Properties predicted by machine learning for real and hypothetical materials.

compound	space group	theory	plasma energy [eV]
FeZn9Sn2 intermetallic	No. 123	ML-r²SCAN	5.1